Properties predicted by machine learning for materials that may not exist (not simulated directly):

Formula  Symmetry  Case  Method  Remark  Result
beryllium fluoride  P213, no. 198  v_{F}  ML-HSE06 hybrid DFT  further charges may be stable  transition level above valence band (0/-1) 8.35 eV
Ba5 Br1 Sb3  I4/mcm, no. 140  (112) surface, from the bulk band edges  ML-HSE06 hybrid DFT  -  ionization energy 2.48 eV